# Values estimated by a neural network for materials that may not exist (not calculations)

[ML-r2SCAN meta-GGA] Sc18Al3Fe2Si4 (Immm, no. 71): predicted E_gap = 0.0 eV
[ML-HSE06+SOC] In0.3125Ga0.6875As0.4375P0.5625/Al0.625Ga0.375As0.5625P0.4375, strained to In0.5625Al0.4375As (110) (remark: this method failed a lab check): CBM of Al0.625Ga0.375As0.5625P0.4375 relative to In0.3125Ga0.6875As0.4375P0.5625 = 0.4 eV
[ML-r2SCAN meta-GGA] Mo3Nb on amorphous ZrO2 (remark: a learned potential made the glass; this method failed a lab check): effective work function of the metal on the dielectric = 4.0 eV
[ML-r2SCAN+rVV10] amorphous La60Sc40 oxide (remark: a learned potential made the glass): mass per unit volume = 5.5 g/cm³
[ML-r2SCAN with HSE06 band edges] film of Rh2Ge on O-terminated diamond(001) (remark: this method failed a lab check): n-type Schottky barrier = 3.0 eV
[ML-r2SCAN+rVV10] Al(111)–1L-BiOCl interface: work of separation without relaxation = 0.3 J/m2
[ML-r2SCAN meta-GGA] C11H6O4 (P-1): optical dielectric constant calculated with r2SCAN = 3.3
[ML-r2SCAN+U] Mn5In6Ir4I20 (P2_1, no. 4): effective mass of a hole (m*h) = 2.7 m_0
[ML-HSE06 hybrid DFT] LiMn6O12 (P1, no. 1): predicted E_gap = 2.0 eV
[ML-r2SCAN+rVV10] bilayer of TiITe (remark: this method failed a lab check): ideal work of separation = 0.26 J/m2
[ML-r2SCAN+rVV10] Ru(0001)–1L-BiOBr interface: work of separation without relaxation = 0.6 J/m2
[ML-HSE06 hybrid DFT] ZnInHfN3 (P21), (110) surface, from the bulk band edges: E_vac − E_VBM = 5.7 eV
[ML-r2SCAN meta-GGA] La2Mn2N5 (I4/mmm, no. 139): predicted E_gap = 0.0 eV
[ML-r2SCAN+rVV10 with HSE06 band edges] cubic BeS(111)B/rhombohedral KNdTe2(0001) junction (remark: 4f levels left out): VBM of BeS relative to KNdTe2 = -1.4 eV
[ML-HSE06+SOC] InSb0.9375P0.0625/Hg0.375Cd0.625S0.25Te0.75, strained to CdTe (110) (remark: this method failed a lab check): VBM of InP0.0625Sb0.9375 relative to Hg0.375Cd0.625S0.25Te0.75 = 0.5 eV
[ML-r2SCAN meta-GGA] Hf4Ir4SNOF(01-13) surface (P-3m1, no. 164): electron work function = 4.1 eV
[ML-r2SCAN with HSE06 band edges] MgF2 (Pnma), F vacancy (remark: further charges may be stable): ε(0/-) − Ev = 8.4 eV
[ML-r2SCAN+rVV10] NiAl(110)/anti-anatase-type Mo2N(101) (remark: this method failed a lab check): work of separation W_sep = 3.1 J/m2
[ML-r2SCAN+rVV10] LiAg7Pt14S32 (R-3m, no. 166): E_f = -0.4 eV per atom
[ML-r2SCAN+rVV10 with HSE06 band edges] orthorhombic Sb2Se3(100)/trigonal Pr2O2S(01-11) junction (remark: 4f levels left out): VBM of Sb2Se3 relative to Pr2O2S = 0.6 eV
[ML-r2SCAN on a learned potential's paths] Sc2Hf2N3 (C2/m, no. 12), diffusion of interstitial nitrogen, path: the easiest: diffusion barrier = 1.5 eV
[ML-r2SCAN+rVV10] NaRhSe2 (P-3m1, no. 164), Na–Rh antisite pair, charge: 0: defect formation energy E_form of a closely spaced antisite pair = 2.4 eV
[ML-r2SCAN+U] Li4VBr3Cl3F (P2_1/m, no. 11), 300 K: isotopically pure lattice thermal conductivity = 1.0 W/m-K
[ML-HSE06+SOC] Ga0.0625Al0.9375Sb/Ga0.25In0.75P, strained to Zn0.25Cd0.75Se (001) (remark: this method failed a lab check): CBM of In0.75Ga0.25P relative to Al0.9375Ga0.0625Sb = -0.7 eV
[ML-r2SCAN meta-GGA] film of MgEr on GaN(000-1): interfacial energy = -1.4 J/m2
[ML-r2SCAN meta-GGA] Rh3AcO6 (Pnma): modulus of rigidity = 72 GPa
[ML-r2SCAN meta-GGA] Ag8Se2O7F8 (I-4m2, no. 119) (remark: without LO-TO splitting): highest phonon wavenumber at q = 0 (without LO–TO splitting) = 808 1/cm
[ML-r2SCAN+rVV10 with HSE06 band edges] film of orthorhombic HfSi(001) on tetragonal AgGaSe2(101), lattice match 2 (remark: this method failed a lab check): n-type Schottky barrier = 0.3 eV
[ML-r2SCAN+rVV10] Bi(01-12)–1L-PdS2 interface: work of separation without relaxation = 0.4 J/m2
[ML-r2SCAN+U] CrSSbO6 (P4_2nm, no. 102): E_f = -1.6 eV per atom
[ML-HSE06+SOC] GaP0.3125As0.6875/Al0.0625Ga0.9375As0.6875P0.125Sb0.1875, strained to GaAs (110) (remark: this method failed a lab check): CBM of Al0.0625Ga0.9375As0.6875P0.125Sb0.1875 relative to GaAs0.6875P0.3125 = 0.0 eV
[ML-r2SCAN0] ZnTl2S4 (R-3, no. 148): static dielectric constant = 12